Note: every value here is a machine-learned estimate of the named method's result; none was calculated or measured. Some random noise has been added.

Surrogate r2SCAN+rVV10 | the Ag(111)/B-type pentoxide-structured Ta2O5(100) interface with a sheet density of 6.6e14 B atoms per cm² (remark: this method failed a lab check: a work of adhesion's change between two substrates) | relaxed separation energy per unit area | 1.17 J/m^2
Surrogate HSE06 hybrid DFT predicts the total binding energy (neutral cluster relative to all its separate neutral parts, positive if bound) for a dopant-vacancy complex of composition Te2SeV in α-germanium to be 7.0 eV.
For the complex formed by interstitial vanadium and a vacancy on the germanium sublattice in zinc-blende Si<sub>0.5</sub>Ge<sub>0.5</sub> (compositionally ordered alloy), the E<sub>b</sub> for neutral pair from neutral constituents (positive means attraction) at the surrogate HSE06 hybrid DFT level of theory is 2.7 eV.
For an interstitial Pt atom in the interfacial region of Sb (arsenic type)/Ge(001) (remark: an idealized interface), surrogate r2SCAN meta-GGA gives the segregation energy (dopant energy at the best interface site minus that inside the semiconductor) as about -1.90 eV.
With surrogate r2SCAN meta-GGA, the interfacial segregation energy (energy at the preferred interface site, taking the semiconductor interior as zero) for a single C interstitial sitting between the VGe2 (CrSi2 type) film and the SiGe(110) surface (remark: an idealized interface) is -3.04 eV.
The surrogate r2SCAN meta-GGA value of the segregation energy (final minus initial energy as the dopant leaves the semiconductor interior for the best interface site) for interstitial Ru at the interface of Si(110) with an overlayer of TiCu2Al (remark: an idealized interface) is -2.19 eV.
When Li(Si)–Br(Si) in silicon (Si) is treated with surrogate HSE06 hybrid DFT, the binding energy (neutral defects, energy cost of separating the pair) is about 3.59 eV.
Density functional theory with surrogate HSE06 hybrid DFT puts the defect-pair binding energy (all species neutral, positive for attraction) for Ni on the Te sublattice and Sb occupying one Mo site in adjacent positions in the MoTe2 monolayer lattice at 2.0 eV.
In the surrogate r2SCAN meta-GGA description of a single Zn atom replacing Si at the interface between V and SiGe(110) (remark: an idealized interface), the segregation energy per atom (most stable interface position minus a position inside the semiconductor) is -1.2 eV.
We report the surrogate HSE06 hybrid DFT pairing energy (neutral pair from neutral constituents, isolated defects minus complex) for Mn at the N position paired with Pd at the Si position in disilicon dinitride oxide (Cmc2$_{1}$, orthorhombic) as 3.9 eV.
For the Mn interstitial where Be (hcp) meets SiGe(001) (remark: an idealized interface), the segregation energy (energy change on moving the dopant from inside the semiconductor to its most stable interface site) at the surrogate r2SCAN meta-GGA level of theory is -2.8 eV.
Question: For an interstitial Co atom bound to a vacancy whose nearest neighbours include two Se in Si (remark: all defects neutral), what is the interstitial-to-cluster binding energy in surrogate HSE06 hybrid DFT? Answer: about 2.2 eV.
[surrogate HSE06 hybrid DFT] The E_b for neutral defects (energy cost of separating the pair) for Bi on S's site next to interstitial Cl in zinc-blende ZnS (F-43m) is 1.8 eV.
Surrogate HSE06 hybrid DFT puts the cluster binding energy (isolated neutral vacancy and dopants minus the neutral cluster) for a complex of one vacancy and two Al and two Si on adjoining lattice sites in diamond-cubic Ge at 1.2 eV.
Checked the surrogate HSE06 hybrid DFT binding energy (positive if they attract) (between neutral defects) for a chromium–iron defect pair (Cr_Ge–Fe_Ge) in Ge (germanium) and got 1.75 eV.
